Machine-learning estimates, not calculations

TiRe(100)/MnO₂(100) junction by ML-estimated r2SCAN+rVV10 (remark: this method failed a lab check: work of separation) → ideal work of separation 4.42 J/m²
Sr(0001)/ScRh₃(111) junction by ML-estimated r2SCAN+rVV10 → ideal work of separation 2.34 J/m²